Calculated results with some random noise added

approximate HSE06 gives W at a Hf site next to a Zr_Hf substitution in monoclinic HfO2 a 0/-1 thermodynamic level (from VBM) of 5.12 eV.
approximate HSE06 predicts that the Mg_Si-Sc_Si pair in 4H-SiC has a E(+1/0) − E_VBM of -0.03 eV.
approximate HSE06 gives the first-neighbour pair formed by a single W atom replacing Hf and a single Y atom replacing Hf in Hf0.5Zr0.5O2 in hafnia's polar orthorhombic form, with Hf and Zr in alternate (001) planes a transition level above valence band (-1/-2) of 4.55 eV.